{"compound": "BaLaRh2Zn2", "space_group": "P-3m1", "method": "ML-r²SCAN", "absorption of a small sphere in water (700 to 1350 nm) [μm²/μm³]": 5.3}
{"compound": "Hf5RuCo4", "space_group": "P4/mmm", "method": "ML-r²SCAN", "absorption of a small sphere in water (700 to 1350 nm) [μm²/μm³]": 6.9}
{"compound": "SrAg6La4", "space_group": "P-6", "method": "ML-r²SCAN", "absorption of a small sphere in water (700 to 1350 nm) [μm²/μm³]": 5.5}
{"compound": "tetragonal Zn₅TiHf₄", "space_group": "P4/mmm, #123", "method": "ML-r²SCAN", "absorption of a small sphere in water (700 to 1350 nm) [μm²/μm³]": 4.1}